Estimated by a model fitted to DFT

With surrogate HSE06, we obtain for substitutional Se on the O site immediately neighbouring one Ta atom in place of a host Hf atom in o-HfO2 [Pca21] a binding energy (positive if they attract) (Se_O(0) + Ta_Hf(-1) → Se_O–Ta_Hf(-1)) of 0.82 eV.